(10-10) Se4Ta3 surface (No. 176) by an ML model of the study of adsorption in HSE06+D4 (starting from r2SCAN+rVV10's structures) -> adsorption energy E_ads of CO calculated using HSE06 with the D4 dispersion correction -2.64 eV
ordered Zr0.25Ti0.75O2 (No. 13) by ML-HSE06 hybrid DFT -> low-frequency dielectric constant 42.8
amorphous Hf63Zr34Si3 oxynitride with 50% N by ML-r2SCAN+rVV10 (remark: a learned potential made the glass) -> elastic modulus 159 GPa
Re (P63/mmc), dilute As solute by ML-r2SCAN meta-GGA -> solution energy E_sol (elemental solute reference) 1.27 eV
(0001) BeO surface (No. 176), from the bulk band edges by ML-HSE06 hybrid DFT -> ionization potential 8.66 eV
ordered Cs0.5Rb0.5LaTe2 (No. 15), temperature: 300 by ML-r2SCAN+rVV10 -> lattice contribution to the thermal conductivity at 300 K (directional average, single isotope per element, r2SCAN + BTE) 1.21 W/m-K
Zr2Ni(211) [I4/mcm]/PrBr3(10-10) [P63/m] stack by ML-r2SCAN+rVV10 with HSE06 band edges (remark: this method failed a lab check; 4f levels left out) -> n-type SBH 0.81 eV
amorphous Sb24Ge13Si13S50 by an ML model of a learned potential -> density 3.34 g/cm³
O20PbSn6W4 (No. 2) by ML-HSE06 hybrid DFT (remark: without LO-TO splitting) -> highest optical phonon frequency at Γ 961 1/cm
Al2Ga5 (No. 139) by ML-r2SCAN meta-GGA -> shear modulus G 24.3 GPa
(102) AgSSc surface (No. 62) by ML-r2SCAN meta-GGA -> E_surf 0.69 J/m2
La3GaO6 (Cmc21) by ML-r2SCAN+rVV10 -> ΔHf -3.40 eV per atom